Surrogate-model predictions

According to ML-predicted r²SCAN+rVV10, a film of fcc Pd(110) on hexagonal Hf5Si3(0001) has an ideal work of separation (W_sep) of 5.8 J/m^2.
At the ML-predicted r²SCAN+rVV10 level, a film of monoclinic MoO2(010) on AlB2-type ThNi2(0001) shows an ideal work of separation (W_sep) of 2.81 J/m^2.
According to ML-predicted r²SCAN+rVV10, a film of D0a TaNi3(010) on hexagonal TaB2(10-11) has an ideal work of separation (W_sep) of 4.33 J/m^2.
According to ML-predicted r²SCAN+rVV10, a film of TiSi2(010) [Fddd] on hexagonal PtSb(10-10) has an ideal work of separation (W_sep) of 1.91 J/m^2.